Surrogate-model predictions

Compound & Symmetry & System & Theory & Result \\
\hline
hafnium(IV) oxide & Pca2$_1$ & W-vacancy pair ($\mathrm{W_{Hf}}$–$\mathrm{Vac_{Hf}}$) & ML-predicted HSE06 hybrid DFT & E$_b$ (positive means attraction) for E$_F$ = E$_v$ + E$_g$/2 2.01 eV \\
4H-carborundum & P6$_3$mc & P-Pd pair ($\mathrm{P_{Si}}$–$\mathrm{Pd_{C}}$) & ML-predicted HSE06 hybrid DFT & E$_b$ (positive means attraction) for $\mathrm{P_{Si}}^{+}$ + $\mathrm{Pd_{C}}^{+}$ → ($\mathrm{P_{Si}}$-$\mathrm{Pd_{C}}$)$^{2+}$ 0.1 eV \\
monoclinic zirconium(IV) oxide & P2$_1$/c & Ca-Cd pair ($\mathrm{Ca_{Zr}}$–$\mathrm{Cd_{Zr}}$) & ML-estimated HSE06 hybrid DFT & E$_b$ (positive means attraction) for $\mathrm{Ca_{Zr}}^{0}$ + $\mathrm{Cd_{Zr}}^{-}$ → ($\mathrm{Ca_{Zr}}$-$\mathrm{Cd_{Zr}}$)$^{-}$ 1 eV \\